Estimates, from a fitted model

# ML-estimated Debye temperature Θ_D [K]
Ir2As: 277
CaBr₃ (P6₃/mmc): 139
MgZn2Fe2CuF14: 414
CaS₂N₂: 332
Pd₀.₁Rh₀.₉: 440
CdAg₂I₄: 91.0
LaPt₀.₉Si₁.₁: 243
Cd₂Os₂O₆.₉₇Sb₀.₀₃ (Fd3̄m): 432
TaAl₂Ni₂: 381
CeCo₂P₀.₆₉Ge₁.₃₁: 355
Lu2I3P5: 190
Sr3FeRhO6: 392
Sr3Cr2(GeO4)3: 510
BaGe₆.₉₅Sn₀.₀₅P₁₂: 343
LaNi₂Na₂: 184
ZrTa₂: 182